Surrogate-model predictions

According to ML-r2SCAN+rVV10, a film of hexagonal WN(10-10) on CsCl-type TiTc(100) has a W_sep of 3.32 J m-2.

At the ML-r2SCAN+rVV10 level, Na(110) on Mo-ended Mo3Si(110) (A15 structure) (remark: this method has passed no lab check, and failed one on pairs that react) shows a W_sep of 1.42 J m-2.

At the ML-r2SCAN+rVV10 level, a film of tetragonal Ti5Se4(100) on orthorhombic Fe3Al2Si4(010) shows a W_sep of 2.12 J m-2.

According to ML-r2SCAN+rVV10, Im-3m W(110) on Pnma CaSc2O4(100) (remark: this method failed a lab check: work of separation) has a W_sep of 0.93 J m-2.

At the ML-r2SCAN+rVV10 level, a film of cubic Cu3Au(111) on tetragonal Sn(110) shows a W_sep of 1.98 J m-2.

At the ML-r2SCAN+rVV10 level, a film of rhombohedral AgScO2(0001) on layered hexagonal MgMoN2(0001) shows a W_sep of 3.01 J m-2.

According to ML-r2SCAN+rVV10, a film of L12 VRh3(111) on 1T-PtTe2(0001) has a W_sep of 2.1 J m-2.

At the ML-r2SCAN+rVV10 level, a film of cubic SrHg(100) on cubic Ir(100) shows a W_sep of 3.41 J m-2.